amorphous germanium strontium yttrium oxide (Sr/(Ge+Sr+Y) = 0.4, Y/(Ge+Sr+Y) = 0.06) by ML-HSE06 hybrid DFT (remark: a learned potential made the glass) → predicted gap with tail states 4.7 eV